Surrogate-model predictions

With ML-HSE06, we obtain for a complex of substitutional zirconium on the strontium site and substitutional boron on the strontium site in tetragonal STO (space group #140) a complex binding energy for Fermi energy at mid-gap (positive = bound) of 0.27 eV.
With ML-estimated HSE06, we obtain for a complex of substitutional titanium on the silicon site and substitutional magnesium on the carbon site in 4H-silicon carbide a complex binding energy for neutral defects (positive = bound) of 1.16 eV.
With ML-HSE06, we obtain for a complex of substitutional rhenium on the aluminum site and substitutional hafnium on the aluminum site in α-aluminum oxide a complex binding energy for Fermi energy at the conduction band edge (positive = bound) of 1.44 eV.
With surrogate HSE06, we obtain for a complex of chlorine in an interstitial position and substitutional phosphorus on the nitrogen site in gallium(III) nitride (GaN) a complex binding energy for (P_N-Cl_i)^{+2} from P_N^{+1} + Cl_i^{+1} (positive = bound) of 0.37 eV.
Calculations on a complex of beryllium in an interstitial position and substitutional carbon on the oxygen site in hafnia (HfO2) (space group #29) with ML-HSE06 yield a complex binding energy for (C_O-Be_i)^{0} from C_O^{-2} + Be_i^{+2} (positive = bound) of 2.18 eV.
Calculations on a complex of chlorine in an interstitial position and substitutional lithium on the zirconium site in zirconium orthosilicate (ZrSiO4) (space group #141) with ML-estimated HSE06 yield a complex binding energy for neutral defects (positive = bound) of 5.13 eV.
Calculations on a vacancy of Zn next to interstitial N in wurtzite ZnO (space group P63mc) with ML-predicted HSE06 yield a complex binding energy for (V_Zn-N_i)^{0} from V_Zn^{-1} + N_i^{+1} (positive = bound) of 3.44 eV.
With ML-HSE06, we obtain for a complex of substitutional selenium on the oxygen site and substitutional indium on the tin site in rutile stannic oxide a complex binding energy for (In_Sn-Se_O)^{+3} from In_Sn^{-1} + Se_O^{+4} (positive = bound) of 2.4 eV.
With ML-estimated HSE06, we obtain for a complex of oxygen in an interstitial position and substitutional phosphorus on the sulfur site in 2H-molybdenum disulphide a complex binding energy for neutral defects (positive = bound) of 0.44 eV.
With ML-predicted HSE06, we obtain for Ba on Y's site next to Ti on Y's site in cubic Y2O3 (space group Ia-3) a complex binding energy for Fermi energy at mid-gap (positive = bound) of 0.67 eV.
With ML-predicted HSE06, we obtain for a complex of substitutional sulfur on the nitrogen site and substitutional niobium on the boron site in c-boron nitride a complex binding energy for Fermi energy at mid-gap (positive = bound) of -0.43 eV.
Calculations on a complex of a titanium vacancy and substitutional iron on the titanium site in rutile (titania) with ML-estimated HSE06 yield a complex binding energy for (Fe_Ti-V_Ti)^{-4} from Fe_Ti^{0} + V_Ti^{-4} (positive = bound) of 0.08 eV.
With ML-predicted HSE06, we obtain for a complex of substitutional indium on the gallium site and substitutional hafnium on the gallium site in gallium antimonide (GaSb) a complex binding energy for (Hf_Ga-In_Ga)^{+1} from Hf_Ga^{+1} + In_Ga^{0} (positive = bound) of 0.01 eV.
Calculations on Lu on Sn's site next to interstitial Cu in alpha-SnO (space group P4/nmm) with estimated HSE06 yield a complex binding energy for Fermi energy at the conduction band edge (positive = bound) of 0.43 eV.
Calculations on a complex of lithium in an interstitial position and substitutional lithium on the silicon site in alpha-quartz silicon dioxide with surrogate HSE06 yield a complex binding energy for (Li_Si-Li_i)^{+1} from Li_Si^{0} + Li_i^{+1} (positive = bound) of 1.41 eV.
With ML-HSE06, we obtain for a complex of substitutional potassium on the germanium site and substitutional arsenic on the silicon site in zinc-blende Si0.5Ge0.5 (ordered alloy) a complex binding energy for neutral defects (positive = bound) of 1.72 eV.
With surrogate HSE06, we obtain for a complex of a nitrogen vacancy and substitutional indium on the aluminum site in aluminum nitride (AlN) a complex binding energy for (In_Al-V_N)^{-2} from In_Al^{0} + V_N^{-2} (positive = bound) of 1.68 eV.
Calculations on a complex of fluorine in an interstitial position and substitutional magnesium in carbon (C) (space group #227) with estimated HSE06 yield a complex binding energy for neutral defects (positive = bound) of 4.57 eV.
With ML-predicted HSE06, we obtain for a complex of substitutional iodine on the oxygen site and substitutional calcium on the zirconium site in m-zirconium dioxide a complex binding energy for neutral defects (positive = bound) of 4.56 eV.
Calculations on a complex of potassium in an interstitial position and copper in an interstitial position in c-indium(III) oxide with ML-estimated HSE06 yield a complex binding energy for (Cu_i-K_i)^{+3} from Cu_i^{+2} + K_i^{+1} (positive = bound) of -0.57 eV.
With surrogate HSE06, we obtain for a complex of cobalt in an interstitial position and substitutional palladium in silicon (Si) a complex binding energy for Fermi energy at the valence band edge (positive = bound) of 0.19 eV.
Calculations on Re on Ga's site next to S on O's site in beta-Ga2O3 (space group C2/m) with ML-predicted HSE06 yield a complex binding energy for neutral defects (positive = bound) of 0.09 eV.
With ML-HSE06, we obtain for a complex of substitutional boron on the indium site and substitutional aluminum on the indium site in indium(III) phosphide (InP) a complex binding energy for Fermi energy at the conduction band edge (positive = bound) of -0.11 eV.
With estimated HSE06, we obtain for a complex of substitutional tungsten on the indium site and substitutional strontium on the indium site in CuAu-I ordered In0.5Ga0.5As (space group #115) (ordered alloy) a complex binding energy for neutral defects (positive = bound) of 1 eV.